Surrogate-model predictions for known or invented materials (not calculations).

Q: What does ML-RPBE give for a (010) slab of Be4 Pd5 Te1 (Cmmm, No. 65)?
A: The S adsorption energy (RPBE) is 0.54 eV.

Task: estimate the ML-RPBE result for a (0001) slab of La3 S1 Sb2 (P-3m1, No. 164).
Answer: DFT-RPBE H<sub>2</sub>O adsorption energy -0.83 eV

Task: estimate the ML model of the study of adsorption in HSE06+D4 (starting from r2SCAN's structures) result for a (110) slab of Fe1 Mg2 (P4/mmm, No. 123).
Answer: HSE06-D4 E<sub>ad</sub> of F -2.14 eV

Task: estimate the ML-RPBE result for a (001) slab of Mn1 Zn2 (I4/mmm, No. 139).
Answer: O adsorption energy (RPBE) 0.02 eV

Q: What does ML-DFT (r2SCAN) give for a (111) slab of Fe6 Pb1 Ru1 (P4/nmm, No. 129)?
A: The E<sub>ads</sub> of CO (r2SCAN) is -1.95 eV.

Q: What does ML-BEEF-vdW, on RPBE's structures give for a (100) slab of Ir4 La1 Rh4 (P4<sub>2</sub>/n, No. 86)?
A: The BEEF-vdW hydrogen adsorption energy E<sub>ads</sub> is -0.58 eV.

Task: estimate the ML-RPBE result for the (131) surface of IrMoO5 (Cmc21).
Answer: H adsorption energy (RPBE) -1.27 eV

Task: estimate the ML model of the study of adsorption in HSE06+D4 (starting from r2SCAN's structures) result for the (031) surface of Al3Zn2Ge4Pd2Pt4 (Imm2).
Answer: E<sub>ads</sub> of H<sub>2</sub>O (HSE06+D4) -0.88 eV

Q: What does ML-BEEF-vdW, on RPBE's structures give for a (001) slab of Co2 La4 Sn5 (Amm2, No. 38)?
A: The adsorption energy ΔE<sub>ads</sub> of CO calculated with the BEEF-vdW functional is -1.10 eV.

Q: What does an ML model of the study of adsorption in HSE06 (starting from r2SCAN+rVV10's structures) give for a (010) slab of ordered In<sub>2</sub>Te<sub>2.5</sub>Se<sub>0.5</sub> (Cm, No. 8)?
A: The HSE06 adsorption energy of CO is -0.23 eV.

Task: estimate the ML-DFT (r2SCAN) result for a (11-1) slab of As3 C3 Ta4 V2 (C2/c, No. 15).
Answer: r2SCAN-calculated oxygen adsorption energy ΔE_O -1.32 eV

Task: estimate the ML-RPBE result for the (001) surface of Ca2Sn3O8 (C2/m).
Answer: N adsorption energy (RPBE) 2.82 eV